Estimated by a model fitted to DFT

When W hopping between interstitial positions in polar orthorhombic HfO2 (q=+4) is calculated with ML-r²SCAN, the migration barrier is 2.73 eV.
We ran surrogate r²SCAN on As migration by the interstitial mechanism in Ga2O3 [C2/m] (β-phase, charge +1) and found that its migration barrier is 0.55 eV.
When Sc hopping between interstitial positions in bixbyite Y2O3 (q=+3) is calculated with estimated r²SCAN, the migration barrier is 1.69 eV.
We ran surrogate r²SCAN on Ru migration by the interstitial mechanism in SiC [F-43m] (3C, charge +1) and found that its migration barrier is 2.29 eV.
We ran ML-r²SCAN on Co hopping between interstitial positions in rhombohedral LaAlO3 (q=+3) and found that its migration barrier is 2.56 eV.
When Fe hopping between interstitial positions in tetragonal ZrO2 (q=0) is calculated with estimated r²SCAN, the migration barrier is 1.6 eV.